# Values estimated by a neural network for known or invented materials

Nb3Sn on Si(111), with segregated W
functional: ML-r2SCAN with HSE06 band edges
remark: this method failed a lab check
electron barrier: 0.35 eV

AlN(0001)/V3Pt interface
functional: ML-r2SCAN with HSE06 band edges
remark: this method failed a lab check
electron barrier: 2.61 eV

CdTe(001)/TaNi2 interface
functional: ML-r2SCAN with HSE06 band edges
remark: this method failed a lab check
electron barrier: 0.56 eV

CdSe(0001)/Au3Cu interface
functional: ML-r2SCAN with HSE06 band edges
remark: this method failed a lab check
electron barrier: 0.16 eV

AlP(001)/VNi2 interface
functional: ML-r2SCAN with HSE06 band edges
remark: this method failed a lab check
electron barrier: 0.76 eV

Rh2Sn on AlN(10-10)
functional: ML-r2SCAN with HSE06 band edges
remark: this method failed a lab check
electron barrier: 3.22 eV

ZnO(000-1)/WRh3 interface
functional: ML-r2SCAN with HSE06 band edges
remark: this method failed a lab check
electron barrier: 0.19 eV

Er5Si3 on Si(111), with segregated Be
functional: ML-r2SCAN with HSE06 band edges
remark: this method failed a lab check; 4f levels left out
electron barrier: 0.32 eV

Si(100)/ZrMo2 interface, with interfacial Zn
functional: ML-r2SCAN with HSE06 band edges
remark: this method failed a lab check
electron barrier: 0.36 eV

GaN(0001)/PtTe interface
functional: ML-r2SCAN with HSE06 band edges
remark: this method failed a lab check
electron barrier: 0.51 eV

ZnO(000-1)/TiPt8 interface
functional: ML-r2SCAN with HSE06 band edges
remark: this method failed a lab check
electron barrier: 0.30 eV

CdS(0001)/LaIr2 interface
functional: ML-r2SCAN with HSE06 band edges
remark: this method failed a lab check
electron barrier: -0.39 eV

CdSe(000-1)/NbNi3 interface
functional: ML-r2SCAN with HSE06 band edges
remark: this method failed a lab check
electron barrier: 0.23 eV

V3B2 on β-Ga2O3(100)
functional: ML-r2SCAN with HSE06 band edges
remark: this method failed a lab check
electron barrier: 0.18 eV

Si(100)/Pd3Sn interface, with interfacial Bi
functional: ML-r2SCAN with HSE06 band edges
remark: this method failed a lab check
electron barrier: 0.51 eV

SiGe(110)/V3Rh interface
functional: ML-r2SCAN with HSE06 band edges
remark: this method failed a lab check
electron barrier: 0.70 eV

Si(100)/PtZn interface, with interfacial Sn
functional: ML-r2SCAN with HSE06 band edges
remark: this method failed a lab check
electron barrier: 0.57 eV

GaP(100)/MnSi interface
functional: ML-r2SCAN with HSE06 band edges
remark: this method failed a lab check
electron barrier: 1.20 eV

InAlP2(001)/Zr2Si interface
functional: ML-r2SCAN with HSE06 band edges
remark: this method failed a lab check
electron barrier: 1.00 eV

SiGe(100)/TaNi2Ga interface
functional: ML-r2SCAN with HSE06 band edges
remark: this method failed a lab check
electron barrier: 0.63 eV

AlP(110)/CrB interface
functional: ML-r2SCAN with HSE06 band edges
remark: this method failed a lab check
electron barrier: 0.59 eV

Be2Fe on H-terminated diamond(001)
functional: ML-r2SCAN with HSE06 band edges
remark: this method failed a lab check
electron barrier: 4.90 eV

Si(110)/ZrOs interface
functional: ML-r2SCAN with HSE06 band edges
remark: this method failed a lab check
electron barrier: 0.31 eV

CdTe(110)/Ti3Cu4 interface
functional: ML-r2SCAN with HSE06 band edges
remark: this method failed a lab check
electron barrier: -0.09 eV